| Formula | Functional | ρ_mass [g cm⁻³] |
|---|---|---|
| a-GeSiSeS (atomic ratio Ge:Si:Se:S = 4:12:18:66) | an ML model of a learned potential | 2.25 |
| a-AsSbTeS (atomic ratio As:Sb:Te:S = 6:21:31:42) | an ML model of a learned potential | 4.59 |
| amorphous Mg82Ta15Si3 oxide | an ML model of a learned potential | 4.26 |
| a-Al–Si–Sc–O–N (27.7 at.% Al, 13 at.% Si, 1.3 at.% Sc, 34.8 at.% O and 23.2 at.% N) | an ML model of a learned potential | 2.94 |